In place of calculations or measurements, all entries below give a machine-learned model's estimate of what the named method would yield. Some random noise has been added.

Based on ML-estimated r2SCAN, the segregation energy (final minus initial energy as the dopant leaves the semiconductor interior for the best interface site) for the Sc_i defect at an interface site in the amorphous Hf0.6Mg0.4O1.6/Si(001) stack (remark: an idealized interface; a learned potential made the glass) is estimated at -4.3 eV.
This section concerns a single Ni interstitial held at the Sb2V complex in Si (Fd-3m) (remark: all defects neutral), whose interstitial-to-cluster binding energy in ML-estimated HSE06 is 2.91 eV.
We report the ML-estimated HSE06 neutral-pair binding energy for a complex of the Fe interstitial and interstitial C at nearest-neighbour separation in BeO as 4.71 eV.
ML-estimated HSE06 puts the binding energy (cost of moving the two defects far apart, all species neutral) for the Ag-on-Ge substitution and S at an interstitial site side by side in germanium at 0.8 eV.
The ML-estimated HSE06 pair dissociation energy (energy needed to split the neutral pair into isolated neutral defects) for H occupying one Si site directly beside Zn at an interstitial site in Si (Fd-3m) is about 3.97 eV.
Property: binding energy (energy released when two neutral defects form a neutral pair); system: the first-neighbour pair formed by H substituting for Ge and one Nb atom in place of a host Si atom in SiGe; ML-estimated HSE06 value: 3.0 eV.
Checked the ML-estimated HSE06 neutral binding energy (referenced to the two isolated neutral defects, positive if pairing is favoured) for a single vanadium atom replacing Zn directly beside one Fe atom in an interstitial position in ZnO and got 1.5 eV.
For the Pd-on-Ti substitution and Bi at a site normally held by Sr in adjacent positions in the SrTiO3 (I4/mcm) lattice, the pair stabilization energy (energy saved by combining two neutral defects into a neutral complex) at the ML-estimated HSE06 level of theory is 2.7 eV.
For H at an interstitial site with the O interstitial as its nearest neighbour in AlAs (F-43m), ML-estimated HSE06 gives the neutral-pair binding energy as 2.16 eV.
ML-estimated r2SCAN+rVV10 puts the interfacial work of separation for a layer of Al(111) on a substrate of Si3N4(10-10) (β-silicon nitride structure) with S at 0.57 monolayer coverage sandwiched between them (remark: this method failed its lab check) at 1.81 J/m2.
The ML-estimated HSE06 binding energy (separated minus paired, all defects neutral) for the 1NN complex of W occupying one Y site with one Ba atom in place of a host Y atom in Y2O3 is 1.7 eV.
Question: For the In(101)/rock salt-type TaN(110) interface after the addition of a sheet density of 1.3e15 S atoms per cm² (remark: not checked against measurements), what is the relaxed separation work (lower of the values for leaving the impurity on the film or on the substrate) in ML-estimated r2SCAN? Answer: 1.0 J/m2.
The minimum segregation energy (interface minus semiconductor interior, at the most favourable site) for P at a site normally held by Si located at the SiGe(110)/HfSn boundary (remark: an idealized interface), according to ML-estimated r2SCAN, is about -1.54 eV.
In ML-estimated HSE06, the trapping energy (energy released when the neutral cluster binds one more neutral interstitial) associated with a vacant site bordered by one Ga in substitutional positions in Ge (Fd-3m) after capturing an interstitial vanadium atom is 2.9 eV.
The ML-estimated HSE06 binding energy for the nearest-neighbour pair of a single C interstitial and the Zn monovacancy in ZnS (F-43m) (remark: all defects neutral) is 3.1 eV.
The segregation energy (minimum dopant energy over interface sites minus its energy within the semiconductor) obtained with ML-estimated r2SCAN for an interstitial Zr atom at the plane of contact between YRh and Si(001) (remark: an idealized interface) is about -2.7 eV.
Modelling Te on the O sublattice adjacent to the Zr interstitial in Sc2O3 with ML-estimated HSE06, one finds that the binding energy (separated minus paired, all defects neutral) is 1.0 eV.
At the ML-estimated r2SCAN level, the interface segregation energy (lowest-energy interface site minus semiconductor bulk site) for In on a host lattice site at the buried interface of In-covered SiGe(001) (remark: an idealized interface) is -0.2 eV.
